Q: What does ML-r²SCAN give for crystalline AlTiN2 on amorphous Al2O3 with 2 O/nm² between them (remark: a learned potential made the glass; this method failed a lab check)?
A: The metal gate effective work function is 3.9 eV.

Task: estimate the ML-r²SCAN result for a film of crystalline Ru3Rh on HfSiO4 (remark: a learned potential made the glass; this method failed a lab check).
Answer: metal gate effective work function 4.9 eV

Task: estimate the ML-r²SCAN result for a film of Co3Tl on HfO2 (remark: a learned potential made the glass; this method failed a lab check).
Answer: metal gate effective work function 4.1 eV

Q: What does ML-r²SCAN give for a film of largely disordered Pb3Ru on Al2O3 (remark: a learned potential made the glass; this method failed a lab check)?
A: The metal gate effective work function is 4.0 eV.

Task: estimate the ML-r²SCAN result for a film of largely disordered Au3Ta on HfO2, interfacial oxygen 7 nm⁻² (remark: a learned potential made the glass; this method failed a lab check).
Answer: metal gate effective work function 5.2 eV

Task: estimate the ML-r²SCAN result for a film of crystalline Nb3Ir on ZrO2, interfacial oxygen 7 nm⁻² (remark: a learned potential made the glass; this method failed a lab check).
Answer: metal gate effective work function 4.1 eV

Q: What does ML-r²SCAN give for a film of GaBe on HfO2 (remark: a learned potential made the glass; this method failed a lab check)?
A: The metal gate effective work function is 3.6 eV.

Q: What does ML-r²SCAN give for Ta on amorphous HfSiO4 (remark: a learned potential made the glass; this method failed a lab check)?
A: The metal gate effective work function is 4.1 eV.